formula & space group & theory & result \\
\hline
Ba4OSe3 & Cmmm & ML-r2SCAN+rVV10 & hydrostatic pressure coefficient of the energy gap -45 meV/GPa \\
Br5CdPbTl & P21/c & ML-r2SCAN+rVV10 & estimated band-gap energy (incl. SOC) 2.92 eV \\